formula; symmetry; system; method; result
SnBeTe2; R3; Sn migration by the vacancy mechanism, charge: 2, path: the easiest; ML-r2SCAN+rVV10 on a learned potential's paths; E_mig 0.92 eV
ZnCu₂O₄(101) slab; I4₁/a, No. 88; -; ML-r2SCAN; ionization potential (IP) 6.22 eV